Approximate values from a learned model (not calculations).

1. monoclinic K₄MoPb₂O₉ (C2/c, #15), (221) slab: ML-DFT (r2SCAN) surface energy 0.5 J/m²
2. B impurity in Pd at T = 600 K: ML-DFT (r2SCAN) free energy of segregation to grain boundaries -0.3 eV
3. NdGd2W3Cl3O12 (Pnma): ML-hybrid DFT (HSE06) electronic permittivity 3.8
4. Ca5Ta2CrPtO13 (P-4m2): ML-DFT (r2SCAN) hole mass 2.7 m_e
5. triclinic RaAl₂S₄ (P1, #1): ML-r2SCAN+rVV10 mean lattice thermal conductivity with one isotope of each element at 300 K by the Boltzmann equation in r2SCAN 1.6 W/(m K)
6. monoclinic Sc₆Ag₂Pt (P2₁/c, #14): ML-DFT (r2SCAN) plasma frequency 1.5 eV
7. cubic Ca₂ZnIn (Fm3̄m, #225): ML-DFT (r2SCAN) formation energy -0.4 eV per atom
8. hexagonal Sc₇TiB₁₆ (P6/mmm, #191): ML-DFT (r2SCAN) predicted band gap 0.0 eV
9. platinum dialuminide on H-terminated diamond(100): ML-r2SCAN with HSE06 band edges (remark: this method failed a lab check) electron barrier 4.8 eV
10. orthorhombic Ga₁₀Si₂O₁₉ (Cmc2₁, #36): ML-DFT (r2SCAN) predicted band gap 3.0 eV
11. MgHgO2 (C2/c): ML-DFT (r2SCAN) hole mass 1.4 m_e
12. Fm-3m CeO2(110) on Fm-3m MgO(100), fit 2: ML-r2SCAN+rVV10 (remark: this method failed a lab check) work of separation 0.9 J/m²